Surrogate-model predictions

## α-quartz silicon dioxide (space group P3<sub>2</sub>21, No. 154), Cr<sub>i</sub>-Na<sub>i</sub> complex
ML-predicted HSE06 results
E<sub>bind</sub> for neutral pair from neutral constituents (energy released on pairing): 2.01 eV

## 4H-carborundum (space group P6<sub>3</sub>mc, No. 186), P<sub>C</sub>-Va<sub>C</sub> complex
estimated HSE06 results
remark: shallow levels aren't counted
(+3/+1) thermodynamic transition level above the valence band edge: 1.09 eV

## diamond-cubic elemental silicon (space group Fd-3m, No. 227), interstitial Zr diffusion, charge state 0
ML-HSE06 results
migration barrier: 2.23 eV

## θ-aluminium oxide, Mg<sub>Al</sub>-Ta<sub>Al</sub> complex
estimated HSE06 results
E<sub>bind</sub> for Mg<sub>Al</sub> (q = -1) + Ta<sub>Al</sub> (q = 0) -> (Mg<sub>Al</sub>-Ta<sub>Al</sub>) (q = -1) (energy released on pairing): 0.17 eV

## monoclinic hafnium dioxide, Fe<sub>Hf</sub>-W<sub>Hf</sub> complex
surrogate HSE06 results
remark: shallow levels aren't counted
(0/-1) thermodynamic transition level above the valence band edge: 3.34 eV

## wurtzite GaN (space group P63mc), interstitial Ga next to interstitial N
ML-estimated HSE06 results
remark: shallow levels aren't counted
(+2/0) thermodynamic transition level above the valence band edge: 2.44 eV

## monoclinic zirconium oxide, Na<sub>Zr</sub>-Co<sub>i</sub> complex
surrogate HSE06 results
remark: shallow levels aren't counted
(+2/0) thermodynamic transition level above the valence band edge: 1.02 eV

## wurtzite aluminium nitride (space group P6<sub>3</sub>mc, No. 186), Mn<sub>Al</sub>-Te<sub>N</sub> complex
ML-estimated HSE06 results
E<sub>bind</sub> for E<sub>F</sub> at midgap (energy released on pairing): 1.21 eV

## tetragonal germanium oxide, Al<sub>Ge</sub>-Cl<sub>O</sub> complex
estimated HSE06 results
E<sub>bind</sub> for Al<sub>Ge</sub> (q = -1) + Cl<sub>O</sub> (q = +1) -> (Al<sub>Ge</sub>-Cl<sub>O</sub>) (q = 0) (energy released on pairing): 0.66 eV

## monoclinic gallia, As<sub>O</sub>-Ge<sub>Ga</sub> complex
ML-predicted HSE06 results
remark: shallow levels aren't counted
(+2/+1) thermodynamic transition level above the valence band edge: 1.9 eV

## β-trisilicon tetranitride, Nb<sub>Si</sub>-Si<sub>N</sub> complex
ML-predicted HSE06 results
remark: shallow levels aren't counted
(-3/-4) thermodynamic transition level above the valence band edge: 5.66 eV